crystal & symmetry & theory & smallest principal Drude plasma energy ħω_p [eV] \\
\hline
yttrium rhodium telluride YRhTe4 & P2/m, monoclinic & ML-r2SCAN+rVV10 & 1.73 \\
aluminum zinc germanide Al3Zn2Ge6 & R-3m, rhombohedral & ML-DFT-r2SCAN & 2.30 \\
Rh9AlGe2 & P4/mmm & ML-DFT-r2SCAN & 4.16 \\
FeIrTe6 & R-3 & ML-r2SCAN+rVV10 & 2.06 \\
intermetallic BaAgGa2Sn & Imm2, orthorhombic & ML-DFT-r2SCAN & 3.47 \\
intermetallic ScMg6Al & Amm2, orthorhombic & ML-DFT-r2SCAN & 4.20 \\
intermetallic Ti8MnPd3In4 & P4/mmm, tetragonal & ML-DFT-r2SCAN & 1.76 \\
lanthanum iridium aluminum germanide La2Ir4AlGe3 & Immm, orthorhombic & ML-DFT-r2SCAN & 2.67 \\
hafnium magnesium antimonide Hf2Mg9Sb & P4/mmm, tetragonal & ML-DFT-r2SCAN & 2.65 \\
intermetallic Mg2CuIn & Cmcm, orthorhombic & ML-DFT-r2SCAN & 4.95 \\
intermetallic NbRh4Pt4 & I4/mmm, tetragonal & ML-DFT-r2SCAN & 5.47 \\
intermetallic HfNbAl6 & P4/mmm, tetragonal & ML-DFT-r2SCAN & 2.70 \\
zirconium nickel fluoride ZrNiF3 & C2/m, monoclinic & ML-DFT-r2SCAN & 0.10 \\
tantalum gallium antimonide Ta9GaSb2 & P4/mmm, tetragonal & ML-DFT-r2SCAN & 2.80 \\
intermetallic Li4Au2InSn & R3m, rhombohedral & ML-DFT-r2SCAN & 6.03 \\
Mg5Rh6P & Immm & ML-DFT-r2SCAN & 4.31 \\
Ba2Au4ZnSn3 & P-4m2 & ML-DFT-r2SCAN & 3.63 \\
intermetallic Gd2Ir2Zn & Cmmm, orthorhombic & ML-DFT-r2SCAN & 3.04 \\
SrPtSi2 & Cmcm & ML-r2SCAN+rVV10 & 3.07 \\
intermetallic Y16ScZn6Fe & P3m1, trigonal & ML-DFT-r2SCAN & 1.14 \\
La6NiGe2Pt18 & Immm, orthorhombic & ML-DFT-r2SCAN & 2.11 \\
intermetallic Mg5Sn6Ir8 & P4/mmm, tetragonal & ML-DFT-r2SCAN & 3.07 \\
Sr6MgSi3Pt23 & P-1, triclinic & ML-DFT-r2SCAN & 2.23 \\
Mg3Al24SbPt4 & R3m, rhombohedral & ML-DFT-r2SCAN & 2.91 \\
Y3ScGa8 & P3m1 & ML-DFT-r2SCAN & 3.11 \\
intermetallic Pd4Cu4Ag & P-1, triclinic & ML-DFT-r2SCAN & 5.29 \\
intermetallic Na2PdSn3 & Cm, monoclinic & ML-DFT-r2SCAN & 2.92 \\
Ag3C2Se & P6_3/mmc, hexagonal & ML-DFT-r2SCAN & 1.59 \\
calcium zinc germanide Ca2ZnGe & P2_1/m, monoclinic & ML-DFT-r2SCAN & 0.73 \\
lanthanum rhodium palladium phosphide LaRhPdP2 & R3, rhombohedral & ML-DFT-r2SCAN & 2.16 \\
intermetallic Ta3Fe2 & P4/mmm, tetragonal & ML-DFT-r2SCAN & 3.15 \\
SnAg2AsSe4 & P2/m, monoclinic & ML-r2SCAN+rVV10 & 3.30 \\